Estimates from a network trained on simulations for real and hypothetical materials

formula & symmetry & system & theory & remark & result \\
\hline
Sr12Ca48LaY3 & R-3 & - & ML-r2SCAN & - & rms Fermi velocity ⟨v_F²⟩^(1/2) 1.99 ×10⁵ m/s \\
HfNbRh2 & P4/mmm & - & ML-r2SCAN & - & negative ratio of transverse to axial strain 0.346 \\
Li2NbO3 & Immm & - & ML-r2SCAN & - & lattice vibrational free energy at 50 K 69.4 meV per atom \\
Mg10H12CdN4Te4 & P-1 & - & ML-r²SCAN+rVV10 & - & lattice vibrational free energy at 100 K 133.7 meV per atom \\
Ag2Ga2SeS3 & C2 & Sn on Ga's site, in the growth that favours it most & ML-r²SCAN with HSE06 band edges & further charges may be stable & E_f(q = -1, EF = E_VBM) 2.90 eV \\
HfScZn & I4mm & - & ML-r2SCAN & - & maximum Drude plasma frequency 3.67 eV \\
Pnma CaZrO3(010) on P63/mmc MoTe2(0001), fit 2 & - & - & ML-r²SCAN+rVV10 & - & interfacial dipole energy 0.16 eV \\
Ca5NbP5 & Cm & - & ML-r²SCAN shifted to the HSE06 gap & - & direct absorption onset at α = 10 μm⁻¹ 1.90 eV \\